{"formula": "Ru host with Ni solute at T = 600 K", "xc": "ML-DFT-r2SCAN", "Gibbs free energy of grain boundary segregation [eV]": -0.4}
{"formula": "tetragonal Ba12P3S6N", "sg": "I4/m", "xc": "ML-DFT-r2SCAN", "elastic shear modulus [GPa]": 21}
{"formula": "trigonal purple plague", "sg": "P-3m1", "case": "(0001) slab", "xc": "ML-RPBE", "E_ads(O) from RPBE [eV]": -1.1}
{"formula": "Ba7Ag7GeBi7PdS24", "sg": "P21", "xc": "ML-r²SCAN+rVV10", "compression modulus [GPa]": 42}
{"formula": "monoclinic Sc2Mn2S5", "sg": "Cm", "xc": "ML-r²SCAN+rVV10", "elastic shear modulus [GPa]": 37}
{"formula": "HfGe deposited on H-terminated diamond(100)", "xc": "ML-r²SCAN with HSE06 band edges", "remark": "this method failed a lab check", "Ec − EF at the interface [eV]": 4.8}
{"formula": "Zr4Co2Cr", "sg": "Fd-3m", "xc": "ML-DFT-r2SCAN", "compression modulus [GPa]": 114}
{"formula": "Hf-Ti-Y-O-N glass (cation ratio Hf:Ti:Y = 54:35:11, N/(N+O) = 0.61)", "xc": "ML-DFT-r2SCAN", "remark": "a learned potential made the glass", "static k value": 28}
{"formula": "rhombohedral SrC6Te", "sg": "R3c", "xc": "ML-DFT-r2SCAN", "remark": "without LO-TO splitting", "highest-frequency Γ mode without LO–TO splitting [cm^-1]": 2077}
{"formula": "amorphous Y0.9Ga0.1O1.5 on InAs", "xc": "ML-r²SCAN with hybrid band edges", "remark": "a learned potential made the glass; this method failed a lab check", "conduction band offset (Y0.9Ga0.1O1.5 relative to InAs) [eV]": 3.0}
{"formula": "hexagonal Sn2Sr6Ge", "sg": "P-62m", "case": "Sn–Ge antisite pair, charge: 0", "xc": "ML-DFT-r2SCAN", "antisite pair formation energy (nearby sites) [eV]": 0.3}
{"formula": "tetragonal ZnPd2MgSr", "sg": "I-4m2", "case": "(118) slab", "xc": "ML-DFT-r2SCAN", "work function φ [eV]": 3.2}